Machine-learning estimates for real and hypothetical materials (not simulated directly)

Within ML-r²SCAN, Ca2Pd2Sn in Immm is found to have an estimated band gap of 0.0 eV.